Please note that all values here are machine-learned estimates of the indicated method's results, not actual calculations or measurements. Some random noise has been added.

In the surrogate r2SCAN+rVV10 description of Pt(111) on ZrO2(001) (tetragonal zirconia structure) with S at a dose of 1.0e15 cm^-2 where the two meet (remark: this method failed a lab check: a work of adhesion's change between two substrates), the impurity-modified work of separation is 0.4 J/m2.
In this work, the interfacial work of separation for the Cr(110)/TaN-ended TaN(11-21) (ε-TaN structure) stack with a sheet density of 1.4e14 Zr atoms per cm² between the layers (remark: this method has passed no lab check, and failed one on pairs that react) at the surrogate r2SCAN+rVV10 level is about 3.2 J/m².
The surrogate r2SCAN value of the relaxed adhesion energy (work per area to split the interface, minimized over which surface keeps the impurity) for the Pd(111)/Ta2C(01-12) (anti-CdI2 structure) interface after the addition of F at 12.1 atoms per nm² (remark: not checked against measurements) is 0.1 J/m2.
The surrogate r2SCAN number for the film-substrate work of separation (including relaxation, with the impurity remaining on the surface where it is more stable) of a layer of Sb(0001) on a substrate of TiSi(210) (FeB structure) with 6.2e14 F atoms per square centimetre sandwiched between them (remark: not checked against measurements) is 0.2 J/m².
Using surrogate r2SCAN+rVV10, we find that the relaxed separation energy per unit area for Ir(111)/ReB2(10-10) (rhenium diboride structure) with 1.0e15 Cl atoms per square centimetre between film and substrate (remark: this method has passed no lab check, and failed one on pairs that react) is 0.53 J/m2.
The surrogate r2SCAN+rVV10 relaxed interfacial work of separation for a film of Au(111) on YOF(0001) (rhombohedral oxyfluoride structure) with Mg at an areal density of 2.0 nm^-2 at the interface (remark: this method failed a lab check: a work of adhesion's change between two substrates) is 1.01 J/m2.
Surrogate r2SCAN puts the relaxed interfacial work of separation for Pt(111) on Li2SiO3(100) (lithium metasilicate structure) with an amount of H equivalent to 1/3 ML trapped beneath the film (remark: not checked against measurements) at 0.28 J/m2.
